Properties predicted by machine learning for materials that may not exist (not simulated directly).

Calculations on a Sn (110)/CaZnF4 (001) junction with ML-r2SCAN+rVV10 (remark: this method failed a lab check) yield a work of interfacial separation of 0.3 J/m².
With ML-r2SCAN+U+rVV10, we obtain for rhombohedral Mn(OH)Cl in No. 160 a CBM effective mass of 0.4 m₀.